These notes report only estimates from a machine-learned model of what the named methods would give, not calculations or measurements. Some random noise has been added.

For an extra Cl atom between lattice sites at the Ge(001) face beneath a layer of amorphous Lu0.8Nb0.2O1.7 (remark: an idealized interface; a learned potential made the glass), we find the ML-estimated r2SCAN segregation energy (energy change on moving the dopant from inside the semiconductor to its most stable interface site) to be about -3.4 eV.
For Ga on the Ge sublattice sitting between the LaRh2 film and the Ge(110) surface (remark: an idealized interface), the energy of segregation (dopant at the optimal interface site minus dopant in the semiconductor) at the ML-estimated r2SCAN level of theory is -0.21 eV.
Note on an extra Zr atom between lattice sites sitting between the Ta5B6 film and the Si(110) surface (remark: an idealized interface): interface segregation energy (referenced to the dopant inside the semiconductor, negative if the best interface site attracts it) with ML-estimated r2SCAN is -2.1 eV.
For reference, the ML-estimated r2SCAN interfacial dopant segregation energy for the Cu/Si(111) interface with one Ga atom in place of a host Si atom (remark: an idealized interface) is -1.1 eV.
System: interstitial Ru at the boundary between Si(111) and a film of Cd (remark: an idealized interface); functional: ML-estimated r2SCAN; best-site segregation energy (interface minus semiconductor interior): -1.51 eV.
When the Zr_i defect at the junction of NiGe and Si(001) (remark: an idealized interface) is treated with ML-estimated r2SCAN, the dopant segregation energy is -2.3 eV.
As for an interface between Sc5Si3 (Mn5Si3 type) and Ge(001) containing Sc at an interstitial site (remark: an idealized interface), the segregation energy (energy change on moving the dopant from inside the semiconductor to its most stable interface site) with ML-estimated r2SCAN comes out at -2.08 eV.
The table lists the ML-estimated r2SCAN segregation energy (energy change on moving the dopant from inside the semiconductor to its most stable interface site) for a single Sb atom replacing Si at the junction of Zr3Cu4Si2 and Si(110) (remark: an idealized interface) as -1.0 eV.
The ML-estimated r2SCAN functional places the best-site segregation energy (interface minus semiconductor interior) for the CoSi2/Si(111) heterointerface hosting the Be_Si substitutional defect (remark: an idealized interface) at -1.2 eV.
Going by ML-estimated r2SCAN, the segregation energy per atom (most stable interface position minus a position inside the semiconductor) for a single Co interstitial at the buried interface of K-covered Si(111) (remark: an idealized interface) should be -1.0 eV.
According to ML-estimated r2SCAN, the interface segregation energy (referenced to the dopant inside the semiconductor, negative if the best interface site attracts it) for the NiSb (NiAs type)/Ge(001) heterointerface hosting interstitial W (remark: an idealized interface) equals -2.8 eV.
